Surrogate-model predictions

## cubic LaB6 (111) on top of orthorhombic YGe3 (001)
ML-estimated r2SCAN+rVV10 results
W_sep: 1.43 J/m^2

## hexagonal Nb2GaC (0001) on top of cuprite Cu2O (111)
ML-estimated r2SCAN+rVV10 results
remark: this method failed a lab check: work of separation
W_sep: 4.1 J/m^2

## cubic Pd3Sn (110) on top of half-Heusler LiAlSi (110)
ML-estimated r2SCAN+rVV10 results
remark: this method failed a lab check: work of separation
W_sep: 2.85 J/m^2

## tetragonal Pd4Se (001) on top of orthorhombic CaTiO3 (010)
ML-estimated r2SCAN+rVV10 results
remark: this method failed a lab check: work of separation
W_sep: 1.7 J/m^2

## F-43m NiMnSb(110) on Pnma GeSe(100)
ML-estimated r2SCAN+rVV10 results
remark: this method failed a lab check: work of separation
W_sep: 0.91 J/m^2

## corundum-structured Ga2O3 (0001)–Al (111) interface
ML-estimated r2SCAN+rVV10 results
remark: this method failed a lab check: a work of adhesion's change between two substrates
W_sep: 1.69 J/m^2

## orthorhombic Sc2S3 (001) on top of cuprite Cu2O (110)
ML-estimated r2SCAN+rVV10 results
W_sep: 1.61 J/m^2

## B-ended ZrB2 (0001)–AgMg (110) interface
ML-estimated r2SCAN+rVV10 results
remark: this method has passed no lab check, and failed one on pairs that react
W_sep: 3.25 J/m^2

## cubic YIr2 (110) on top of trigonal Sb2Te (0001)
ML-estimated r2SCAN+rVV10 results
W_sep: 2.01 J/m^2

## Cmcm Ta3N5(001) on Pbcm TlF(100)
ML-estimated r2SCAN+rVV10 results
W_sep: 0.64 J/m^2

## P63/mmc CuS(0001) on F-43m CdTe(100)
ML-estimated r2SCAN+rVV10 results
remark: this method failed a lab check: work of separation
W_sep: 0.61 J/m^2

## Fd-3m Si(110) on R-3m NaYS2(10-14)
ML-estimated r2SCAN+rVV10 results
W_sep: 0.78 J/m^2

## delafossite PtCoO2 (0001) on top of antifluorite K2Te (111)
ML-estimated r2SCAN+rVV10 results
remark: this method failed a lab check: work of separation
W_sep: 1.8 J/m^2

## SrVO3 (110)–Li (110) interface
ML-estimated r2SCAN+rVV10 results
remark: this method has passed no lab check, and failed one on pairs that react
W_sep: 1.77 J/m^2

## fcc Pt (110) on top of rhombohedral RbNdS2 (10-11)
ML-estimated r2SCAN+rVV10 results
remark: this method failed a lab check: work of separation
W_sep: 1.38 J/m^2

## CaCu5-type ThIr5 (10-10) on top of trigonal ZrSe2 (0001)
ML-estimated r2SCAN+rVV10 results
remark: this method failed a lab check: work of separation
W_sep: 1.93 J/m^2

## hexagonal Hf (0001) on top of hexagonal Sr (0001)
ML-estimated r2SCAN+rVV10 results
W_sep: 1.8 J/m^2

## cubic TaIr3 (110) on top of cubic SrTl (110)
ML-estimated r2SCAN+rVV10 results
W_sep: 3.29 J/m^2

## hexagonal WC (10-11) on top of hexagonal BaAgP (0001)
ML-estimated r2SCAN+rVV10 results
remark: this method failed a lab check: work of separation
W_sep: 0.83 J/m^2

## cubic ZrMo2 (110) on top of WC-type MoP (10-10)
ML-estimated r2SCAN+rVV10 results
W_sep: 4.24 J/m^2

## Pnnm CrB4(101) on I4/mmm TaNi2(110)
ML-estimated r2SCAN+rVV10 results
W_sep: 4.61 J/m^2

## body-centered tetragonal In (001) on top of orthorhombic P2O5 (100)
ML-estimated r2SCAN+rVV10 results
remark: this method failed a lab check: work of separation
W_sep: 0.24 J/m^2

## Fm-3m Pd(110) on I4/mmm HfH2(101)
ML-estimated r2SCAN+rVV10 results
W_sep: 3.84 J/m^2

## rhombohedral Bi (0001) on top of tetragonal Sn (110)
ML-estimated r2SCAN+rVV10 results
W_sep: 0.59 J/m^2